Task: estimate the ML-HSE06 result for Si₀.₀₈Sb₀.₄₈Te₀.₂₁Se₀.₂₃ glass (remark: a learned potential made the glass).
Answer: estimated gap without tail states 1.42 eV

Task: estimate the ML-r2SCAN+D3 result for amorphous Ga23Te62S15 (remark: a learned potential made the glass).
Answer: estimated gap without tail states 1.03 eV

Q: What does ML-r2SCAN+D3 give for amorphous Sb20As14Te59Se7 (remark: a learned potential made the glass)?
A: The estimated gap without tail states is 0.95 eV.

Q: What does ML-r2SCAN+D3 give for Ge₀.₀₇Si₀.₁₃As₀.₁₅Se₀.₆₅ glass (remark: a learned potential made the glass)?
A: The estimated gap without tail states is 1.94 eV.

Q: What does ML-r2SCAN+D3 give for amorphous Ga16As13Te71 (remark: a learned potential made the glass)?
A: The estimated gap without tail states is 0.96 eV.

Task: estimate the ML-r2SCAN result for Al₀.₄Mg₀.₃₄Si₀.₂₆O₁.₄₆ glass (remark: a learned potential made the glass).
Answer: estimated gap with tail states 4.08 eV

Task: estimate the ML-r2SCAN result for ScSiOxNy glass (Sc:Si = 52:48, O:N = 70:30) (remark: a learned potential made the glass).
Answer: estimated gap with tail states 3.16 eV

Q: What does ML-r2SCAN+D3 give for As₀.₀₅Sb₀.₂₉Te₀.₅₆Se₀.₁ glass (remark: a learned potential made the glass)?
A: The estimated gap without tail states is 0.96 eV.